Values estimated by a neural network

ML-r2SCAN meta-GGA run on trigonal Ag1 F6 Mg1 Ru1 (space group P-31c) finished: predicted derivative of the band gap with respect to ln V = 1.24 eV
ML-r2SCAN meta-GGA run on rhombohedral Lu2 Mg1 O6 Ti1 (space group R3) finished: predicted derivative of the band gap with respect to ln V = -1.03 eV
ML-r²SCAN+U run on orthorhombic O3 Ra1 V1 (space group C222_1) finished: predicted derivative of the band gap with respect to ln V = 4.14 eV
ML-r2SCAN meta-GGA run on rhombohedral Al7 S10 (space group R32) finished: predicted derivative of the band gap with respect to ln V = -1.55 eV
ML-r2SCAN meta-GGA run on Li3PtRh4AuO10 (space group F-43m) finished: predicted derivative of the band gap with respect to ln V = -0.84 eV
ML-r2SCAN meta-GGA run on Be4Zn2S3O12 (space group P-1) finished: predicted derivative of the band gap with respect to ln V = -1.00 eV
ML-r2SCAN meta-GGA run on tetragonal Cd2 O4 Ti1 (space group P4_322) finished: predicted derivative of the band gap with respect to ln V = -2.82 eV
ML-r²SCAN+rVV10 run on cubic Cs3 Cu1 O1 (space group Pm-3m) finished: predicted derivative of the band gap with respect to ln V = 0.52 eV
ML-r2SCAN meta-GGA run on MgWO4 (space group P2/c) finished: predicted derivative of the band gap with respect to ln V = -0.64 eV
ML-r²SCAN+rVV10 run on C2H3NaS3 (space group P21/c) finished: predicted derivative of the band gap with respect to ln V = 0.93 eV
ML-r2SCAN meta-GGA run on cubic Mg2 Sn1 (space group Fm-3m) finished: predicted derivative of the band gap with respect to ln V = 0.27 eV
ML-r²SCAN+rVV10 run on orthorhombic Ge1 In2 Li2 S6 (space group Cmcm) finished: predicted derivative of the band gap with respect to ln V = 1.23 eV
ML-r²SCAN+rVV10 run on monoclinic Ga4 In3 N6 Sb1 Si2 (space group C2) finished: predicted derivative of the band gap with respect to ln V = -3.47 eV
ML-r²SCAN+rVV10 run on Al2In3BSb2P4 (space group P21/c) finished: predicted derivative of the band gap with respect to ln V = -0.30 eV
ML-r²SCAN+rVV10 run on tetragonal As1 Cl12 Cs4 Tl1 (space group I4_1/amd) finished: predicted derivative of the band gap with respect to ln V = 1.45 eV
ML-r2SCAN meta-GGA run on cubic Br1 F1 Li6 O8 S2 (space group Fm-3m) finished: predicted derivative of the band gap with respect to ln V = -3.68 eV
ML-r²SCAN+U run on monoclinic Li2 Mo3 Nb1 O14 Sr3 (space group C2/m) finished: predicted derivative of the band gap with respect to ln V = 1.44 eV
ML-r2SCAN meta-GGA run on hexagonal B1 O9 Tb3 W1 (space group P6_3) (remark: 4f levels left out) finished: predicted derivative of the band gap with respect to ln V = -0.38 eV
ML-r2SCAN meta-GGA run on monoclinic Cu1 O6 Y3 (space group P2/m) finished: predicted derivative of the band gap with respect to ln V = -1.76 eV
ML-r²SCAN+rVV10 run on triclinic As1 Na3 O2 Se1 Sn3 Te2 (space group P-1) finished: predicted derivative of the band gap with respect to ln V = 1.52 eV
ML-r²SCAN+rVV10 run on TlBr3 (space group C2/m) finished: predicted derivative of the band gap with respect to ln V = 1.65 eV
ML-r2SCAN meta-GGA run on BaSr7Si8Ag16O32 (space group I222) finished: predicted derivative of the band gap with respect to ln V = -0.09 eV
ML-r2SCAN meta-GGA run on monoclinic Ba6 La6 O26 Ti3 Zr3 (space group P2_1) finished: predicted derivative of the band gap with respect to ln V = 2.25 eV
ML-r²SCAN+U run on monoclinic Ca3 Co1 O16 Se4 (space group Pm) finished: predicted derivative of the band gap with respect to ln V = 0.40 eV